Y$_2$Cu$_5$Be$_2$Al$_3$ [Pmmn, no. 59] was studied in ML-r2SCAN, where its bulk modulus equals 110 GPa.
Within ML-r2SCAN, ZrTaV$_2$Ge$_2$ [Cm, no. 8] is found to have a bulk modulus of 169 GPa.
Within ML-r²SCAN+rVV10, Lu$_2$Rh [Pnma, no. 62] is found to have a bulk modulus of 84 GPa.
Nb$_{16}$InPbSi$_6$C$_8$ [P-6, no. 174] was studied in ML-r2SCAN, where its bulk modulus equals 195 GPa.
AgGeTe [Pmn2$_1$, no. 31] was studied in ML-r2SCAN, where its bulk modulus equals 47.5 GPa.
KPO3NH3 [P21/c] was studied in ML-r2SCAN, where its bulk modulus equals 34.1 GPa.
Na3CaGe2(PO4)3 [C2/c] was studied in ML-r²SCAN+U, where its bulk modulus equals 47.9 GPa.
Within ML-r2SCAN, SiSn$_3$Mo$_3$O$_{17}$ [C2, no. 5] is found to have a bulk modulus of 84 GPa.
Within ML-r²SCAN+rVV10, Y$_6$NiBr$_{10}$ [P-1, no. 2] is found to have a bulk modulus of 24.0 GPa.
Hf$_4$TiN$_5$ [C2/m, no. 12] was studied in ML-r2SCAN, where its bulk modulus equals 277 GPa.
Ru$_2$Ir$_3$Ti [P4/mmm, no. 123] was studied in ML-r2SCAN, where its bulk modulus equals 324 GPa.
Within ML-r2SCAN, Ca5Mg [P4/mmm] is found to have a bulk modulus of 19.5 GPa.
Within ML-r2SCAN, Mg$_3$Au$_4$Ge [P4/mmm, no. 123] is found to have a bulk modulus of 93 GPa.
Cs$_2$Pt$_3$O$_8$ [C2/m, no. 12] was studied in ML-r2SCAN, where its bulk modulus equals 63 GPa.
Within ML-r2SCAN, MnCu47Sn16 [Cm] is found to have a bulk modulus of 122 GPa.
Within ML-r2SCAN, Ba9Eu2Y2Ir12Pt12 [P3m1] is found to have a bulk modulus of 103 GPa.